MgAu7Rh4 (P-1) by ML-r²SCAN -> ω<sub>p</sub> 3.68 eV
germanium dioxide (P3<sub>2</sub>21, #154), iron on the germanium site (Fe<sub>Ge</sub>) by ML-r²SCAN with HSE06 band edges (remark: further charges may be stable) -> trap level E<sub>t</sub> − E<sub>v</sub> (0/-1) 3.03 eV
bismuth in rhodium at 750 K by ML-r²SCAN -> grain-boundary segregation free energy ΔG<sub>seg</sub> -0.92 eV
Ge<sub>4</sub>Re (Fmmm, #69), (113) surface plane by ML-r²SCAN -> γ<sub>surf</sub> 1.00 J m⁻²
K10Mg7Zn3As10 (P-4m2) by ML-r²SCAN+rVV10 -> formation energy -0.74 eV per atom
Ca2LaGa3 (P21) by ML-r²SCAN -> bulk modulus B<sub>0</sub> 43.7 GPa
Ge<sub>78</sub>Si<sub>22</sub> glass (at.%) by ML-r²SCAN+rVV10 (remark: a learned potential made the glass) -> Young modulus 87 GPa
Rb<sub>2</sub>MgSe<sub>2</sub> (Ibam, #72), (010) surface plane by ML-r²SCAN+rVV10 -> ionization potential (IP) 3.76 eV
LaAl0.5Y0.5O3/PbSnO3 on KTa0.5Sb0.5O3(001) by an ML model of a dielectric-dependent hybrid with spin–orbit coupling (remark: this method failed a lab check) -> band offset VBM(LaAl<sub>0.5</sub>Y<sub>0.5</sub>O<sub>3</sub>) − VBM(PbSnO<sub>3</sub>) -0.54 eV
Ce4Ni9Al27 (P21/c), (010) surface by ML-r²SCAN -> γ<sub>surf</sub> 1.60 J m⁻²
Sc<sub>2</sub>Pd<sub>5</sub>Ge (Pbam, #55), (041) surface plane by ML-r²SCAN -> adsorption energy E<sub>ads</sub> of O at the r2SCAN level -1.13 eV
HfPt<sub>3</sub> deposited on H-terminated diamond(110) by ML-r²SCAN -> interface energy 1.04 J m⁻²
Rb<sub>2</sub>LiBO<sub>3</sub> (Pnma, #62) by ML-r²SCAN -> hole effective mass 7.1 m_e
CuS2 on InP(110) by ML-r²SCAN -> interface energy -0.04 J m⁻²
LiTaO<sub>2</sub> (P6<sub>3</sub>/mmc, #194), vacant oxygen site (Va<sub>O</sub>) by ML-HSE (remark: further charges may be stable) -> trap level E<sub>t</sub> − E<sub>v</sub> (0/-1) 2.04 eV
rubidium magnesium fluoride (Pm-3m, #221) by ML-r²SCAN -> hole effective mass 4.6 m_e
InTi<sub>3</sub>N<sub>5</sub> (P4/ncc, #130) by ML-r²SCANh (remark: without LO-TO splitting) -> highest phonon wavenumber at q = 0 (without LO–TO splitting) 895 cm⁻¹
La2Bi2Sn (P4/mbm) by ML-r²SCAN -> ω<sub>p</sub> 3.03 eV
RbAgClF (P-1) by ML-HSE -> estimated band gap 3.39 eV
Au<sub>2</sub>La(SeH)<sub>6</sub>·2H<sub>2</sub>O (P2<sub>1</sub>/c, #14) by ML-r²SCAN+rVV10 (remark: without LO-TO splitting) -> highest phonon wavenumber at q = 0 (without LO–TO splitting) 3644 cm⁻¹
(GeO<sub>2</sub>)<sub>0.718</sub>(Bi<sub>2</sub>O<sub>3</sub>)<sub>0.282</sub> glass by ML-r²SCAN (remark: a learned potential made the glass) -> dielectric constant κ (static) 15.1
Ho6Ti21C26 (Fm-3m) by ML-r²SCAN -> formation energy -0.79 eV per atom
CaY₅AlBi₄(0001) surface (R3m, #160) by ML-RPBE -> C adsorption energy (RPBE) 2.73 eV
NaC4 (P-3), C and Na on each other's sites, charge: 0 by ML-r²SCAN -> energy required to interchange two atoms on nearby lattice sites 5.76 eV